## hexagonal Y2Ir3Al in No. 194
ML-r²SCAN results
abs. cross section per particle volume (small sphere in water, 700–1350 nm): 4.5 μm²/μm³

## rhombohedral BiSbIr10Au12 in No. 166
ML-r²SCAN results
abs. cross section per particle volume (small sphere in water, 700–1350 nm): 3.5 μm²/μm³

## tetragonal Sc3La2Al in No. 123
ML-r²SCAN results
abs. cross section per particle volume (small sphere in water, 700–1350 nm): 4.5 μm²/μm³

## CaCe2Y2FeSi8Pt6 in P-62m
ML-r²SCAN results
abs. cross section per particle volume (small sphere in water, 700–1350 nm): 5.8 μm²/μm³

## orthorhombic V4W3Ir in No. 47
ML-r²SCAN results
abs. cross section per particle volume (small sphere in water, 700–1350 nm): 3.3 μm²/μm³

## monoclinic BaAu2BiP in No. 11
ML-r2SCAN+rVV10 results
abs. cross section per particle volume (small sphere in water, 700–1350 nm): 6.6 μm²/μm³

## tetragonal Sr2MgGa4Al3 in No. 115
ML-r²SCAN results
abs. cross section per particle volume (small sphere in water, 700–1350 nm): 5.6 μm²/μm³

## tetragonal La3Cu2Zr in No. 123
ML-r²SCAN results
abs. cross section per particle volume (small sphere in water, 700–1350 nm): 4.8 μm²/μm³